Calculated results with some random noise added

Crystal	Space group	System	Functional	Remark	Result
monoclinic HfO2	-	Y atom occupying a Hf site next to interstitial Li	approximate HSE06	-	binding energy (positive if they attract) (Fermi level at mid-gap) 0.21 eV
wurtzite GaN	-	C_N-F_i complex	approximate HSE06	C_N–F_i can rearrange into a lower defect; F_i can rearrange into a lower defect	binding energy associated with C_N(0) + F_i(0) → C_N–F_i(0) 2.16 eV
α-Al2O3	-	carbon on the oxygen site paired with carbon on the oxygen site	approximate HSE06	C_O–C_O(-4) may not be converged; a level of C_O–C_O may be missing	binding energy with the Fermi level at the conduction band's bottom -0.68 eV
baddeleyite (ZrO2)	-	Ta at a Zr site paired with interstitial O	approximate HSE06	Ta_Zr–O_i(-2) is lower with its parts further apart	stabilization energy of the pair in Ta_Zr(0) + O_i(-2) → Ta_Zr–O_i(-2) 0.19 eV
4H-SiC	P63mc	complex of a Sc atom occupying a Si site and a Sc_Si substitution	approximate HSE06	-	transition level below conduction band (-1/-2) 2.59 eV
In2O3	-	diffusing Ge interstitials in charge state +4, bixbyite	approximate HSE06	r2SCAN's barrier changed by -0.67 eV from the smaller supercell to the larger, so it may not be converged in the cell's size	long-range migration barrier (in all three dimensions) 0.92 eV
wurtzite AlN	P63mc	Sc replacing an Al atom beside Hf replacing an Al atom	approximate HSE06	-	binding energy with the Fermi level at the conduction band's bottom 0.29 eV
beta-Ga2O3	C2/m	Zr on the Ga sublattice next to C substituting for O	approximate HSE06	-	+1/-1 level relative to the VBM 3.52 eV